Machine-learning estimates, not calculations

beta-silicon nitride, complex formed by a lanthanum-on-silicon substitution and a zirconium-on-silicon substitution | ML-estimated HSE06 hybrid DFT | binding energy of the complex (energy cost of separating the pair) for La_Si⁰ + Zr_Si⁰ ⇌ (La_Si–Zr_Si)⁰: 0.36 eV
diamond-cubic germanium, complex formed by a substitutional gallium atom and an iron interstitial | ML-predicted HSE06 hybrid DFT | binding energy of the complex (energy cost of separating the pair) for Ga_Ge⁻ + Fe_i⁺ ⇌ (Ga_Ge–Fe_i)⁰: 0.47 eV
cubic scandium oxide, complex formed by a manganese-on-scandium substitution and a zirconium-on-scandium substitution | surrogate HSE06 hybrid DFT (remark: shallow levels aren't counted) | (0/-) CTL above the VBM: 4.33 eV
orthorhombic nickel monosilicide, vacancy-assisted diffusion of substitutional iron on nickel sites | estimated r2SCAN meta-GGA | migration barrier: 2.56 eV
zinc-blende GaP (space group F-43m), Lu on Ga's site next to Sn on Ga's site | ML-HSE06 hybrid DFT | binding energy of the complex (energy cost of separating the pair) for neutral pair from neutral constituents: 0 eV
alpha-quartz silica, complex formed by a gallium-on-silicon substitution and a zinc-on-silicon substitution | ML-estimated HSE06 hybrid DFT | binding energy of the complex (energy cost of separating the pair) for Ga_Si⁰ + Zn_Si⁺ ⇌ (Ga_Si–Zn_Si)⁺: 1.12 eV
monoclinic ZrO2 (space group P21/c), Sr on Zr's site next to a vacancy of Zr | ML-estimated HSE06 hybrid DFT | binding energy of the complex (energy cost of separating the pair) for n-type limit, EF = Ec: -0.84 eV
rhombohedral yttrium oxyfluoride, interstitial vanadium diffusion, neutral charge state | ML-estimated HSE06 hybrid DFT | migration barrier: 1.91 eV
rutile titanium dioxide (space group P4_2/mnm, #136), complex formed by a selenium-on-oxygen substitution and a tellurium-on-oxygen substitution | ML-estimated HSE06 hybrid DFT (remark: shallow levels aren't counted) | (4+/2+) CTL above the VBM: 1.21 eV
diamond cubic silicon, complex formed by a substitutional arsenic atom and a sodium interstitial | surrogate HSE06 hybrid DFT | binding energy of the complex (energy cost of separating the pair) for EF = Ev + Eg/2: -0.46 eV
baddeleyite-type hafnium oxide, complex formed by a missing hafnium atom and a cobalt interstitial | surrogate HSE06 hybrid DFT | binding energy of the complex (energy cost of separating the pair) for neutral pair from neutral constituents: 6.86 eV
4H-SiC (space group P63mc), Cl on C's site next to interstitial Cu | ML-HSE06 hybrid DFT | binding energy of the complex (energy cost of separating the pair) for Cl_C⁰ + Cu_i⁺ ⇌ (Cl_C–Cu_i)⁺: 1.44 eV
wurtzite aluminum nitride (space group P6_3mc, #186), complex formed by a sulfur-on-nitrogen substitution and a lithium interstitial | estimated HSE06 hybrid DFT | binding energy of the complex (energy cost of separating the pair) for S_N⁰ + Li_i⁺ + e⁻ ⇌ (S_N–Li_i)⁰: 1.13 eV
beta-Ga2O3 (space group C2/m), As on Ga's site next to interstitial vanadium (V, which isn't a vacancy) | ML-estimated HSE06 hybrid DFT | binding energy of the complex (energy cost of separating the pair) for n-type limit, EF = Ec: 0.8 eV
InGaZnO4 (IGZO) (space group P2/m, #10), complex formed by a hafnium-on-zinc substitution and a lanthanum-on-gallium substitution, modeled as an ordered alloy | ML-estimated HSE06 hybrid DFT | binding energy of the complex (energy cost of separating the pair) for neutral pair from neutral constituents: 0.19 eV
hexagonal lanthanum oxide, complex formed by a calcium-on-lanthanum substitution and a copper-on-lanthanum substitution | ML-predicted HSE06 hybrid DFT | binding energy of the complex (energy cost of separating the pair) for Ca_La⁻ + Cu_La⁴⁻ ⇌ (Ca_La–Cu_La)⁵⁻: -0.27 eV
HfSiO4 (space group I41/amd), As on Si's site next to Zr on Hf's site | ML-estimated HSE06 hybrid DFT | binding energy of the complex (energy cost of separating the pair) for neutral pair from neutral constituents: 0.18 eV
rhombohedral lanthanum aluminate, complex formed by a silver-on-aluminum substitution and a carbon-on-lanthanum substitution | ML-HSE06 hybrid DFT | binding energy of the complex (energy cost of separating the pair) for Ag_Al⁰ + C_La⁺ ⇌ (Ag_Al–C_La)⁺: 1.35 eV
zinc-blende SiGe, complex formed by an antimony-on-silicon substitution and a beryllium interstitial, modeled as an ordered alloy | surrogate HSE06 hybrid DFT | binding energy of the complex (energy cost of separating the pair) for Sb_Si⁺ + Be_i⁰ ⇌ (Sb_Si–Be_i)⁺: 0.22 eV
HfZrO4 (HZO) (space group Pc, #7), complex formed by a phosphorus-on-hafnium substitution and a missing hafnium atom, modeled as an ordered alloy | estimated HSE06 hybrid DFT | binding energy of the complex (energy cost of separating the pair) for P_Hf⁻ + V_Hf⁴⁻ ⇌ (P_Hf–V_Hf)⁵⁻: 0.25 eV
α-alumina (space group R-3c, #167), complex formed by a germanium-on-aluminum substitution and a lithium-on-aluminum substitution | ML-predicted HSE06 hybrid DFT (remark: shallow levels aren't counted) | (-/3-) CTL below the CBM: 1.59 eV
Rh (space group Fm-3m), Ge migration by the vacancy mechanism, fcc, on Rh's site, paired with a vacancy of Rh | estimated r2SCAN meta-GGA | migration barrier: 1.51 eV
zinc-blende ZnS, complex formed by a molybdenum-on-zinc substitution and a missing zinc atom | ML-estimated HSE06 hybrid DFT (remark: shallow levels aren't counted) | (0/-) CTL above the VBM: 1.88 eV
zinc-blende gallium arsenide (space group F-43m, #216), complex formed by an iron-on-gallium substitution and a nitrogen interstitial | ML-predicted HSE06 hybrid DFT (remark: shallow levels aren't counted) | (-/2-) CTL above the VBM: 1.21 eV